# Estimates from a network trained on simulations for possibly hypothetical materials (not first-principles results)

We ran ML-r2SCAN on monoclinic Ba4Sb2O9 [P21/c] (remark: without LO-TO splitting) and found that its highest phonon wavenumber at q = 0 (without LO–TO splitting) is 723 cm-1. We ran ML-r²SCANh on cubic NaCa3GeSe3 [I-43m] and found that its ΔEf is -1.75 eV per atom. We ran ML-r²SCAN+U and HSE06 on Ca3Ta4MoO16 [P2/c] and found that its high-frequency relative permittivity is 3.91. When tetragonal Ca4Si8SnAs7 [I4/mmm] is calculated with ML-r2SCAN, the intraband plasma frequency is 2.95 eV.